Rb2Sn2S3 in P21/c, (010) surface by ML-r2SCAN+rVV10 -> valence band maximum below the vacuum level 3.98 eV
C13H22N2O2 in No. 2, (101)-oriented surface by ML-r2SCAN -> valence band maximum below the vacuum level 5.34 eV
KMgN in P63/mmc, (11-22) surface by ML-r2SCAN -> valence band maximum below the vacuum level 1.85 eV
cesium tetraiodomercurate (Cs2HgI4) in No. 11, (011)-oriented surface by ML-r2SCAN -> valence band maximum below the vacuum level 5.74 eV
rubidium fluoride (RbF) in No. 141, (211)-oriented surface by ML-r2SCAN+rVV10 -> valence band maximum below the vacuum level 5.62 eV
CaMnW2S8 in No. 12, (11-2)-oriented surface by ML-r2SCAN+U -> valence band maximum below the vacuum level 5.91 eV
SbNbReO6 in No. 33, (110)-oriented surface by ML-r2SCAN -> valence band maximum below the vacuum level 4.96 eV
C11H12O3 in No. 4, (010)-oriented surface by ML-r2SCAN -> valence band maximum below the vacuum level 5.39 eV
Al2BiSbO8 in No. 65, (221)-oriented surface by ML-r2SCAN -> valence band maximum below the vacuum level 7.34 eV
Rh2Ba3O6 in No. 139, (001)-oriented surface by ML-r2SCAN -> valence band maximum below the vacuum level 2.26 eV
InMgLaSe3 in No. 63, (100)-oriented surface by ML-r2SCAN+rVV10 -> valence band maximum below the vacuum level 5.15 eV
MnHfCaSr2TeO9 in No. 15, (20-1)-oriented surface by ML-r2SCAN+U+rVV10 -> valence band maximum below the vacuum level 3.80 eV
CuSm2NaTe4 in No. 63, (130)-oriented surface by ML-r2SCAN (remark: 4f levels left out) -> valence band maximum below the vacuum level 4.73 eV
LiCaCl3 in R-3, (0001) surface by ML-r2SCAN -> valence band maximum below the vacuum level 8.37 eV
La2Sr3O6 in No. 139, (105)-oriented surface by ML-r2SCAN+rVV10 -> valence band maximum below the vacuum level 3.76 eV
Li2SO2 in Immm, (011) surface by ML-r2SCAN -> valence band maximum below the vacuum level 4.86 eV
Cs5BrF4 in No. 12, (110)-oriented surface by ML-r2SCAN+rVV10 -> valence band maximum below the vacuum level 5.03 eV
GaInTe3 in No. 9, (010)-oriented surface by ML-r2SCAN+rVV10 -> valence band maximum below the vacuum level 5.16 eV
WTeO6 in P21, (102) surface by ML-r2SCAN+U -> valence band maximum below the vacuum level 7.98 eV
Ni3Li2O5 in No. 2, (10-3)-oriented surface by ML-r2SCAN+U+rVV10 -> valence band maximum below the vacuum level 5.15 eV
technetium heptoxide (Tc2O7) in No. 36, (010)-oriented surface by ML-r2SCAN -> valence band maximum below the vacuum level 8.77 eV
Bi2CaO4 in No. 15, (10-1)-oriented surface by ML-r2SCAN+U -> valence band maximum below the vacuum level 5.19 eV
LiYSe2O8 in No. 81, (001)-oriented surface by ML-r2SCAN -> valence band maximum below the vacuum level 8.12 eV
CoMn2Na9Se4O8 in No. 31, (230)-oriented surface by ML-r2SCAN+U -> valence band maximum below the vacuum level 3.95 eV